Estimates for ideal, clean interfaces

Compound & Functional & Remark & Work of separation [J/m2] \\
\hline
cubic Ir(110)/tetragonal TiAl(110) junction & surrogate r2SCAN+rVV10 & - & 5.77 \\
rhombohedral CdCN2(01-12)/orthorhombic Ca2SiO4(100) junction & surrogate r2SCAN+rVV10 & - & 0.99 \\
tetragonal Pb2ZrTiO6(100) [perovskite (110)]/Nowotny–Juza LiZnP(110) junction & surrogate r2SCAN+rVV10 & - & 1.43 \\
cubic MgAg(100)/C54 RuAl2(001) junction & surrogate r2SCAN+rVV10 & this method failed a lab check: work of separation & 2.25 \\
F-43m AlAs(100) on P-43m Cu3VSe4(100) & surrogate r2SCAN+rVV10 & - & 1.19 \\
rhombohedral InF3(10-14)/monoclinic ZnAs2(100) junction & surrogate r2SCAN+rVV10 & - & 0.93 \\
Ti(0001) on N-ended TaN(11−21) (ε-TaN structure) & surrogate r2SCAN+rVV10 & this method has passed no lab check, and failed one on pairs that react & 5.03 \\
tetragonal CoSn2(100)/cementite-type Cr3C(001) junction & surrogate r2SCAN+rVV10 & - & 3.57 \\